Estimates from a network trained on simulations for known or invented materials (not first-principles results).

orthorhombic Rb2Zn3SiP4 in No. 21, interstitial Rb (Rb_i), growth conditions most conducive to defect formation by ML-r2SCAN with HSE06 band edges (remark: further charges may be stable) → formation energy (EF = Eg/2) 2.96 eV
rhombohedral Ra4SrH10 in No. 166 by ML-DFT-r2SCAN → CBM effective mass 0.53 mₑ
tetragonal Ag3Al(102) surface in No. 129 by ML-DFT-r2SCAN → vacuum work function 4.45 eV
orthorhombic BaCeO3 (barium cerium oxide) in No. 74 by ML-DFT-r2SCAN → high-frequency dielectric constant 4.87
Sc4Rh7Si6 in Im-3m by ML-PBEsol+SOC → bulk resistivity at room temperature 52 micro-ohm cm
rhombohedral YBi3Te6 in No. 155, T = 300 K by ML-r2SCAN+rVV10 → lattice thermal conductivity κ_pure of isotopically pure material 1.19 W m⁻¹ K⁻¹
Y3ZnMoN3 in P3m1 by ML-DFT-PBEsol → bulk modulus K 140 GPa
TcCoP in Pnma, (100) surface by an ML model of the study of adsorption in HSE06+D4 (starting from r2SCAN's structures) → HSE06-D4 Ead of O -0.24 eV